Rough figures, taken from calculations and perturbed at random

With approximate HSE06, we obtain for a nearest-neighbor pair of hafnium substituting for zirconium and calcium at a zirconium site in monoclinic ZrO2 (remark: the host may rearrange around Ca_Zr–Hf_Zr(0)) a transition level above valence band (0/-2) of 1.16 eV.
Calculations on the nearest-neighbour pair of H at an interstitial site and the N interstitial in 4H-SiC with approximate HSE06 yield a E(+1/0) − E_VBM of 0.42 eV.